ML estimates for possibly hypothetical materials (not first-principles results)

* triclinic Mn5SiSb2O13 (P-1, triclinic): ML-r2SCAN+U and HSE06 infrared intensity sum 14696 km/mol
* tetragonal AlMg2AgTe4 (I-42m, tetragonal): ML-r2SCAN+rVV10 and r2SCAN infrared intensity sum 1856 km/mol
* triclinic HfGe15Te8Se8 (P1, triclinic): ML-r2SCAN+rVV10 and r2SCAN infrared intensity sum 7365 km/mol
* Rb3Rh2H9 (P63/mmc): ML-r²SCAN infrared intensity sum 8177 km/mol